formula, space group, method, density of states effective mass of holes [mₑ]
magnesium ditantalate (MgTa₂O₆), Pbcn, ML-r²SCAN, 6.5
Sm2Mo4O15, P63/mmc, ML-r²SCAN, 16.1
BaBi₃O₄SeI, P4/nmm, ML-r²SCAN, 3.43
MgFCl, P2₁/m, ML-r2SCAN+rVV10, 5.8
P₆H₂₃C₂₈S₄NO₁₀, P1̄, ML-r2SCAN+rVV10, 8.2
Rb₂Sc₂Al₂P₄O₁₆(OH)₂, P1̄, ML-r²SCAN, 9.0
CsNa2VSe4, I-42m, ML-r2SCAN+rVV10, 3.14
TlCrGeSeS₃, P1̄, ML-r2SCAN+rVV10, 2.14
Na₂Mo₂S₅, Cmcm, ML-r²SCAN, 2.26
Sr4Ca4S11, Pnnm, ML-r2SCAN+U, 3.03
BaAgF₅, C2/c, ML-r²SCAN, 6.4
Sr₃P₃O₁₀Cl, Pnma, ML-r²SCAN, 8.1
CsOsO₄, I4₁/a, ML-r²SCAN, 21.4
LiLa(CN₂)₂, P2₁/m, ML-r2SCAN+rVV10, 2.30
Rb2ZrBr2Cl4, I4/mmm, ML-r2SCAN+rVV10, 4.6
Sc₆Ge₃Se₁₄, P3, ML-r²SCAN, 4.1
Zn3O(SO4)2, Cmcm, ML-r²SCAN, 3.43
AcInO₃, R3̄c, ML-r²SCAN, 2.68
Pb₂VO₂(SO₃)₂Cl, P2₁, ML-r²SCAN, 5.7
AlTl2Ga4Se7N, Fdd2, ML-r2SCAN+rVV10, 2.52
Sr₆PN₂I₃, C2/m, ML-r2SCAN+rVV10, 14.7
Ag₂Ta₄O₁₁, Cc, ML-r²SCAN, 7.3
Cs₂Ga₂O(BO₃)₂, P2₁/c, ML-r²SCAN, 18.5
K4Na14Ba9O18, C2/m, ML-r2SCAN+rVV10, 7.6
CsMgPO4·6H2O, P63mc, ML-r2SCAN+rVV10, 14.4
Cs2Rb4Ca3F12, Cm, ML-r²SCAN, 18.3
Rb₄HfZr₂SnO₁₂, P1̄, ML-r²SCAN, 7.0
Li₂MnCl₄, Imma, ML-r2SCAN+U+rVV10, 5.1
BaNi₂F₆, P3̄1m, ML-r2SCAN+U, 15.3
BaCaHg2P2C2O13, R-3, ML-r²SCAN, 10.5
Ra₂InRuO₆, Fm3̄m, ML-r²SCAN, 4.5
SrMg₃V₄O₁₂, Pm, ML-r2SCAN+U, 6.5